Estimated by a model fitted to DFT

| Crystal | Theory | Remark | Work of separation [J/m²] |
|---|---|---|---|
| P6₃/mmc K₃As (0001)/C2/m MnPS₃ (001) junction | estimated r2SCAN+rVV10 | - | 0.5 |
| I-4 Ni₃P (110)/R-3m CuCrO₂ (1-102) junction | estimated r2SCAN+rVV10 | this method failed a lab check: work of separation | 1.45 |